crystal & space group & functional & predicted band gap [eV] \\
\hline
ordered TaNbZn0.5Cd0.5O6 & Pmn2_1, #31 & ML-r²SCAN & 2.90 \\